A fitted model's guesses for real and hypothetical materials (not first-principles results).

When Li₅Hf₃ReAs₄WN₆ in Pmmn, #59 is calculated with ML-r2SCAN, the vibrational free energy (298 K) is 26 meV/atom.

When CsKGeSeS₂ in C2/m, #12 is calculated with ML-r²SCAN+rVV10, the vibrational free energy (298 K) is -44 meV/atom.

When AuInSe₂ in P4₂/m, #84 is calculated with ML-r²SCAN+rVV10, the vibrational free energy (298 K) is -62 meV/atom.

We ran ML-r2SCAN on MgZrMoO6 in P-31c and found that its vibrational free energy (298 K) is 45 meV/atom.

When CaAlGe in P-6m2, #187 is calculated with ML-r2SCAN, the vibrational free energy (298 K) is -20 meV/atom.

When Ni₃B in Pnma, #62 is calculated with ML-r2SCAN, the vibrational free energy (298 K) is 22 meV/atom.

When AgV₃S₆ in R-3, #148 is calculated with ML-r2SCAN, the vibrational free energy (298 K) is -3 meV/atom.

We ran ML-r²SCAN+rVV10 on Cd₃In₆Si₂GeAs₁₂ in I-42m, #121 and found that its vibrational free energy (298 K) is -31 meV/atom.

We ran ML-r2SCAN on MoC in Fm-3m, #225 and found that its vibrational free energy (298 K) is 39 meV/atom.

When Rb₂Ag₂TeS in I23, #197 is calculated with ML-r²SCAN+rVV10, the vibrational free energy (298 K) is -73 meV/atom.

We ran ML-r2SCAN on BaInCaVO6 in F-43m and found that its vibrational free energy (298 K) is 21 meV/atom.

When DyNiBa in P-62m, #189 is calculated with ML-r2SCAN, the vibrational free energy (298 K) is -79 meV/atom.

When Cs₂NaLu₃F₁₂ in R-3m, #166 is calculated with ML-r2SCAN, the vibrational free energy (298 K) is -7 meV/atom.

When YCrO₄F in C2/m, #12 is calculated with ML-r²SCAN+U, the vibrational free energy (298 K) is 38 meV/atom.

We ran ML-r2SCAN on RbNaGeO₃ in Pna2₁, #33 and found that its vibrational free energy (298 K) is 17 meV/atom.

We ran ML-r²SCAN+rVV10 on YOCl in P4/nmm, #129 and found that its vibrational free energy (298 K) is 11 meV/atom.

We ran ML-r2SCAN on VIrP in Pnma and found that its vibrational free energy (298 K) is 7 meV/atom.

When Cr₂(PO₄)₃ in R-3c, #167 is calculated with ML-r²SCAN+U, the vibrational free energy (298 K) is 67 meV/atom.

We ran ML-r2SCAN on C₂TiN in Immm, #71 and found that its vibrational free energy (298 K) is 90 meV/atom.

When AgLiF₂ in C2/c, #15 is calculated with ML-r2SCAN, the vibrational free energy (298 K) is 1 meV/atom.

We ran ML-r2SCAN on dolomite-type CaSn(BO₃)₂ and found that its vibrational free energy (298 K) is 79 meV/atom.

When Sr₄Ag₈Sn₃GeS₁₆ in C2/m, #12 is calculated with ML-r2SCAN, the vibrational free energy (298 K) is -36 meV/atom.

When SiTeS₄ in P1, #1 is calculated with ML-r²SCAN+rVV10, the vibrational free energy (298 K) is -6 meV/atom.

When Sr₇MgIn₁₆Se₁₆O₁₆ in C2/m, #12 is calculated with ML-r²SCAN+rVV10, the vibrational free energy (298 K) is -16 meV/atom.